ML estimates (not first-principles results).

Mn2SrBaSe2OF2 in P-1; ML-r²SCAN; electron effective mass 1.12 m_e
GaFe3AgMo2O11 in P-3m1, neutral O vacancy, O-rich; ML-r²SCAN; formation energy 4.05 eV
In2Sn7Sb2Pd6Pb in P4/mmm, (101) surface; ML-r²SCAN; adsorption energy of NH3 by r2SCAN -0.72 eV
amorphous Te54B25Sb21; ML-r²SCAN (remark: a learned potential made the glass); static dielectric constant 23.5